{"compound": "MgTaCu7Ni4Pt5", "space_group": "I4mm", "method": "ML-DFT (r2SCAN)", "minimum unscreened ħω_p over polarizations [eV]": 3.00}
{"compound": "Ca3Rh2As4", "space_group": "C2/m", "method": "ML-DFT (r2SCAN)", "minimum unscreened ħω_p over polarizations [eV]": 1.52}
{"compound": "La6 P5", "space_group": "C2/m, No. 12", "method": "ML-DFT (r2SCAN)", "minimum unscreened ħω_p over polarizations [eV]": 2.27}
{"compound": "In3 Pt1 Sc4", "space_group": "P4/mmm, No. 123", "method": "ML-DFT (r2SCAN)", "minimum unscreened ħω_p over polarizations [eV]": 3.11}
{"compound": "Au3 Cu3 Sr6 Zn2", "space_group": "Cmcm, No. 63", "method": "ML-DFT (r2SCAN)", "minimum unscreened ħω_p over polarizations [eV]": 2.24}
{"compound": "Cu1 Fe1 Mn2 N1", "space_group": "P4/mmm, No. 123", "method": "ML-DFT (r2SCAN)", "minimum unscreened ħω_p over polarizations [eV]": 3.14}
{"compound": "Ca2 Fe1 N1 Zn1", "space_group": "P4/mmm, No. 123", "method": "ML-DFT (r2SCAN)", "minimum unscreened ħω_p over polarizations [eV]": 2.79}
{"compound": "In1 Ir2 Si1 Sr2", "space_group": "P4mm, No. 99", "method": "ML-DFT (r2SCAN)", "minimum unscreened ħω_p over polarizations [eV]": 2.89}